# Machine-learning estimates for known or invented materials (not calculations)

Calculations on Cs6MgBr8 [Fm-3m] with ML-r2SCAN, quasi-harmonic to first order yield an average linear CTE at 300 K (r2SCAN) of 32.8 10⁻⁶/K.

Calculations on Cr2N (100) [I4_1/amd] with ML-PBEsol yield a γ_surf of 1.96 J/m².

Calculations on Al(111) on top of BaSO4(001) (baryte structure) with ML-r2SCAN+rVV10 with HSE06 band edges yield a barrier height Φ_Bn of 3.25 eV.

Calculations on the InAs0.8125P0.1875–AlSb heterointerface on InP(001) with ML-HSE06 + spin-orbit coupling (remark: this method failed a lab check) yield a barrier height for electrons going from InAs0.8125P0.1875 to AlSb of 0.96 eV.